# Approximate values from a learned model for possibly hypothetical materials

ML-r²SCAN run on amorphous Zr76Si12Mo12 oxynitride with 46% N (remark: a learned potential made the glass) finished: static relative permittivity = 26
ML-r²SCAN run on potassium in molybdenum at 550 K finished: Gibbs energy of GB segregation = -2.3 eV
ML-r²SCAN+rVV10 run on As1 Ba1 Br1 Sr1 (No. 160) finished: static dielectric constant ε0 = 13
ML-HSE06+SOC run on In0.8125Al0.1875P/In0.375Al0.3125Ga0.3125As on InP(001) (remark: this method failed a lab check) finished: conduction band offset Ec(In0.375Al0.3125Ga0.3125As) − Ec(In0.8125Al0.1875P) = -0.2 eV
ML-RPBE run on Ga1 W3 (No. 225), (110) surface plane finished: adsorption energy of CO calculated with the RPBE functional = -1.8 eV
ML-r²SCAN with HSE06 band edges run on gittinsite (CaZrSi2O7), Eu substitutional on Ca, at the chemical potential limit most favorable to the defect (remark: further charges may be stable) finished: E_form (EF at midgap) = -0.1 eV
ML-r²SCAN run on Al1 Ga4 La1 (No. 63) finished: plasma energy ħω_p = 5.1 eV
ML-r²SCAN+rVV10 with HSE06 band edges run on film of tetragonal CuInSe2(101) on orthorhombic Bi2GeO5(110) finished: valence band offset Ev(CuInSe2) − Ev(Bi2GeO5) = 2.0 eV
ML-r²SCAN+rVV10 run on a-Ga19.4Sn17.2O63.4 (remark: a learned potential made the glass) finished: Young modulus = 130 GPa
ML-DD-r²SCANH with spin-orbit coupling run on K10Na5Tl5S6O9 (P21/c) finished: predicted VBM–CBM gap = 3.0 eV
ML-r²SCAN with HSE06's shift run on amorphous Zr48La45Ba7 oxide (remark: a learned potential made the glass; this method failed a lab check) finished: predicted Eg (Tauc) = 5.2 eV
ML-r²SCAN run on Mg2Fe3O8 (C2/m), neutral O vacancy, O-rich finished: formation energy E_f = 1.4 eV
ML-r²SCAN+rVV10 with HSE06 band edges run on monolayer PtSe2 on TiSe2 (remark: this method failed a lab check) finished: n-type Schottky barrier height = 1.2 eV
ML-r²SCAN with HSE06 band edges run on Ta2AlC/AlSb(001) metal-semiconductor junction (remark: this method failed a lab check) finished: n-type Schottky barrier height = 0.8 eV
ML-r²SCAN+rVV10 with HSE06 band edges run on ZrNCl monolayer/Cd(10-10) interface (remark: this method failed a lab check) finished: n-type Schottky barrier height = 0.2 eV
ML-r²SCAN run on Al1 Fe1 Ni2 (No. 225), one aluminum and one iron atom with their lattice sites swapped, charge: 0 finished: energy required to interchange two atoms on nearby lattice sites = 0.1 eV
ML-r²SCAN run on Cu2Sb/6H-SiC(000-1) metal-semiconductor junction finished: interface energy E_int = 1.6 J/m^2
ML-r²SCAN with HSE06 band edges run on Nb3 O15 Sb2 Ta1 (No. 1), Mo substitutional on Nb (remark: further charges may be stable) finished: donor level (+/0) above Ev = 3.1 eV
ML-RPBE run on C5 Li1 Ta3 (No. 63), (010) surface plane finished: DFT (RPBE) adsorption energy for O* = 0.1 eV
ML-r²SCAN run on Ba2In2ZnSi3O12 (R3) finished: predicted VBM–CBM gap = 3.8 eV
ML-r²SCAN+rVV10 run on As1 F3 In2 O3 (No. 57), (100) surface plane finished: IP = 7.4 eV
ML-r²SCAN with HSE06 band edges run on PtSn2 on AlP(001) (remark: this method failed a lab check) finished: n-type Schottky barrier height = 0.8 eV
ML-r²SCAN run on W4Nb metallic glass (remark: a learned potential made the glass) finished: formation energy = 0.4 eV/atom
ML-HSE06+SOC run on Al0.25Ga0.75Sb/InP, (001) orientation, at the in-plane lattice constant of InAs0.875Sb0.125 (remark: this method failed a lab check) finished: conduction band offset Ec(InP) − Ec(Al0.25Ga0.75Sb) = -0.6 eV
ML-r²SCAN run on B2 In1 Mo1 Nb1 (No. 71), (121) surface plane finished: E_surf = 1.8 J/m^2
ML-r²SCAN+rVV10 run on Al2 Br15 K1 Rb4 Ti1 (No. 2) finished: me* = 10 m₀
ML-r²SCAN+rVV10 with HSE06 band edges run on film of half-Heusler YPtSb(110) on pyrite-type PtAs2(110), coincidence cell 2 finished: valence band offset Ev(YPtSb) − Ev(PtAs2) = 0.6 eV
ML-r²SCAN run on Ir5 Pd1 W2 (No. 38), (010) surface plane finished: E_surf = 2.7 J/m^2
ML-r²SCAN+rVV10 run on Ta(110) on SnO(001) (litharge structure) (remark: this method failed a lab check) finished: work of separation W_sep = 1.7 J/m^2
ML-r²SCAN run on a-Ga25.5Al13.4Sr5.8O37N18.2 (remark: a learned potential made the glass) finished: formation energy = -2.0 eV/atom
ML-r²SCAN+rVV10 run on monoclinic Nb2Se3(10-1)/α-Li2O(111) interface, coincidence cell 2 (remark: this method failed a lab check) finished: work of separation W_sep = 0.3 J/m^2
ML-r²SCAN+rVV10 with HSE06 band edges run on film of tetragonal K2MgH4(001) on rhombohedral Ca2Pt3O8(0001) finished: valence band offset Ev(K2MgH4) − Ev(Ca2Pt3O8) = 0.0 eV